Learned estimates of DFT results for possibly hypothetical materials.

Q: What does ML-r2SCAN meta-GGA give for TiP4O12 (No. 5) (at 300 kelvin)?
A: The lattice thermal conductivity κl in the absence of isotopic disorder is 2.05 W m-1 K-1.

Task: estimate the ML-r2SCAN+rVV10 result for TlGa26SbAs26 (311) (No. 216) (from the bulk band edges).
Answer: ionization energy 4.87 eV

Task: estimate the ML-r2SCAN meta-GGA result for In and Sc on each other's sites in ScIn7N8 (Cm) (charge: 0).
Answer: energy required to interchange two atoms on nearby lattice sites -0.36 eV

Q: What does ML-r2SCAN meta-GGA give for ordered Ga0.25Al0.75P (010) (No. 31)?
A: The surface energy σ is 0.87 J m-2.

Q: What does ML-r2SCAN+U give for MnSc2TeO8 (Cmmm) (remark: without LO-TO splitting)?
A: The ω_max(Γ) is 783 cm-1.

Task: estimate the ML-HSE06+SOC result for the Hg0.3125Mg0.6875Se0.9375Te0.0625/In0.875Ga0.125As0.6875P0.3125 heterojunction, strained to In0.25Ga0.75As (001) (remark: this method failed a lab check).
Answer: ΔEv (Hg0.3125Mg0.6875Se0.9375Te0.0625 relative to In0.875Ga0.125As0.6875P0.3125) -0.81 eV

Task: estimate the ML-r2SCAN+rVV10 result for amorphous 39.6Al2O3-50.7TiO2-9.7Ta2O5 (mol%) (remark: a learned potential made the glass).
Answer: formation energy per atom (E_form) -3.22 eV atom⁻¹

Q: What does ML-r2SCAN meta-GGA give for Ti6VCr2Pd27 (No. 166)?
A: The bulk modulus is 183 GPa.

Task: estimate the ML-r2SCAN+rVV10 result for a film of BaMoO3 (111) on BaHfAs2 (001) (P4/nmm) (remark: this method failed a lab check).
Answer: work of separation 1.54 J m-2

Q: What does ML-r2SCAN+rVV10 with HSE06 band edges give for the Sn (100)–quartz-type GeO2 (0001) interface?
A: The electron injection barrier is 0.28 eV.

Task: estimate the ML-HSE06+SOC result for the Al0.125Ga0.875As0.875P0.125/Si0.71875Ge0.28125 heterojunction, strained to GaAs (110) (remark: this method failed a lab check).
Answer: ΔEc (Si0.71875Ge0.28125 relative to Al0.125Ga0.875As0.875P0.125) -0.37 eV

Task: estimate the ML-r2SCAN meta-GGA result for a Sc3Ir/SiO2 stack (remark: a learned potential made the glass; this method failed a lab check).
Answer: effective workfunction Φ_eff 3.29 eV

Task: estimate the ML-r2SCAN meta-GGA result for largely disordered NbTl on amorphous HfO2 (remark: a learned potential made the glass; this method failed a lab check).
Answer: effective workfunction Φ_eff 3.90 eV

Q: What does ML-r2SCAN+rVV10 give for CuNiSe2 (No. 160)?
A: The formation energy per atom is -0.23 eV atom⁻¹.

Q: What does ML-r2SCAN meta-GGA give for ZnNiSn2 (P4/mmm)?
A: The bulk modulus is 84 GPa.

Task: estimate the ML-r2SCAN+rVV10 with HSE06 band edges result for the ZrTe3 (001)/RuSb2 (101) contact (remark: this method failed a lab check).
Answer: electron injection barrier 0.36 eV